Machine-learning estimates, not calculations

At the surrogate HSE06 level, the Lu_Zn-Fe_i complex in zinc-blende ZnSe [F-43m] shows a pair binding energy at total charge +2 of -0.27 eV. At the ML-HSE06 level, Bi on Si's site next to Cl on C's site in 4H-SiC shows a binding energy of the +1 complex of 1.76 eV. At the ML-predicted HSE06 level, As on Zn's site next to C on Zn's site in wurtzite ZnO shows a binding energy for As_Zn(+3) + C_Zn(+2) → As_Zn–C_Zn(+5) of -1.39 eV. According to ML-HSE06, a nearest-neighbor pair of a N_i interstitial and an extra, interstitial Cu atom in wurtzite GaN has a binding energy (attraction positive) for Cu_i(+1) + N_i(-1) → Cu_i–N_i(0) of 1.64 eV. According to surrogate HSE06, the nearest-neighbour configuration of Al at a site normally held by Si and a single Mn interstitial in HfSiO4 [I41/amd] has a complex binding energy with E_F at mid-gap of 0.74 eV. According to ML-estimated HSE06, a N atom occupying an O site next to Sb on the Mg site in rock-salt MgO has a binding energy associated with N_O(-1) + Sb_Mg(-1) → N_O–Sb_Mg(-2) of 0.08 eV. According to ML-estimated HSE06, the N_P-Sc_Ga pair in zinc-blende GaP has a binding energy (positive if they attract) (N_P(0) + Sc_Ga(0) → N_P–Sc_Ga(0)) of 0.47 eV. According to ML-estimated HSE06, a complex of Ge replacing a Hf atom and N replacing an O atom in HfZrO4 [Pc] (an ordered alloy) has a binding energy at E_F = the conduction band's bottom of -0.36 eV. At the ML-estimated HSE06 level, Sn replacing a Si atom paired with substitutional Zn on the Si sublattice in orthorhombic Si2N2O shows a complex binding energy for total charge -4 of -1.62 eV. At the ML-HSE06 level, the nearest-neighbour configuration of the Mn interstitial and the Mn interstitial in diamond cubic Si [Fd-3m] shows a binding energy at E_F = mid-gap of 0.77 eV. According to ML-predicted HSE06, P occupying one O site adjacent to a single B atom replacing Be in wurtzite BeO [P63mc] has a binding energy (positive if they attract) (B_Be(+1) + P_O(+2) → B_Be–P_O(+3)) of 0.48 eV. At the ML-predicted HSE06 level, Mo on Zr's site next to Zn on Zr's site in monoclinic ZrO2 shows a complex binding energy, Mo_Zr(+1) + Zn_Zr(-2) → Mo_Zr–Zn_Zr(-1) of 0.65 eV.